compound	space group	theory	maximum spin moment within an atomic sphere [μB]
manganese plutonium oxide (MnPuO₆)	C2	ML-r2SCAN+rVV10	2.49
Ir₂MnAl intermetallic	I4/mmm	ML-DFT (r2SCAN)	3.71
vanadium iodide (VI₂)	P3̄m1	ML-r2SCAN+U+rVV10	2.68
CuCo₆Ba₂As₃S₁₂	P2/m	ML-r2SCAN+rVV10	1.49